# Neural-network predictions for known or invented materials

We ran ML-r²SCAN on the rhombohedral MgHgS2 (11-20) surface in No. 160 (from the bulk band edges) and found that its VBM depth below vacuum is 5.99 eV.